{"compound": "Nb3Cr", "space_group": "Fm-3m", "system": "(110) surface", "method": "ML-DFT-r2SCAN", "H adsorption energy (r2SCAN) [eV]": -1.01}
{"compound": "trigonal ordered NaIn0.5Ga0.5O2", "space_group": "P-3m1, trigonal", "system": "(01-12) surface plane", "method": "an ML model of the study of adsorption in HSE06+D4 (starting from r²SCAN's structures)", "HSE06-D4 adsorption energy of CO [eV]": -0.61}
{"compound": "tetragonal Mn3IrRh3", "space_group": "P-4c2, tetragonal", "system": "(112) surface plane", "method": "ML-RPBE", "RPBE adsorption energy of H [eV]": -0.54}
{"compound": "cubic Co2FeSn", "space_group": "Fm-3m, cubic", "system": "(311) surface plane", "method": "ML-BEEF-vdW, on RPBE's structures", "OH adsorption energy (BEEF-vdW) [eV]": -0.56}
{"compound": "orthorhombic Co4Ag", "space_group": "Cmcm, orthorhombic", "system": "(010) surface plane", "method": "an ML model of the study of adsorption in HSE06+D4 (starting from r²SCAN's structures)", "energy change on hydrogen adsorption using the HSE06 hybrid functional with Grimme's D4 dispersion [eV]": -0.17}
{"compound": "triclinic Ac3TiTl3Te3O18", "space_group": "P1, triclinic", "system": "(11-2) surface plane", "method": "an ML model of the study of adsorption in HSE06 (starting from r²SCAN's structures)", "adsorption energy E_ads of OH calculated with the HSE06 hybrid functional [eV]": 0.97}
{"compound": "orthorhombic CuVO3", "space_group": "Pna21, orthorhombic", "system": "(100) surface plane", "method": "ML-DFT-r2SCAN", "H2O adsorption energy (r2SCAN) [eV]": -0.70}
{"compound": "tetragonal ordered CaSe0.75S0.25", "space_group": "P4/mmm, tetragonal", "system": "(113) surface plane", "method": "ML-DFT-r2SCAN", "CO adsorption energy (r2SCAN) [eV]": -0.45}
{"compound": "monoclinic Zr5VC3", "space_group": "C2/m, monoclinic", "system": "(11-1) surface plane", "method": "ML-DFT-r2SCAN", "H adsorption energy (r2SCAN) [eV]": -1.33}
{"compound": "monoclinic Mg4Ta6Mo6ZnGeC9", "space_group": "C2/m, monoclinic", "system": "(001) surface plane", "method": "an ML model of the study of adsorption in HSE06 (starting from r²SCAN's structures)", "HSE06-calculated oxygen adsorption energy ΔE_O [eV]": -0.67}
{"compound": "orthorhombic Nb3Sn2B4", "space_group": "Cmmm, orthorhombic", "system": "(100) surface plane", "method": "an ML model of the study of adsorption in HSE06+D4 (starting from r²SCAN's structures)", "HSE06-D4 adsorption energy of OH [eV]": 0.37}
{"compound": "tetragonal Sb5Pt3", "space_group": "P4/mmm, tetragonal", "system": "(104) surface plane", "method": "ML-RPBE", "ΔE_CO* (RPBE) [eV]": -0.64}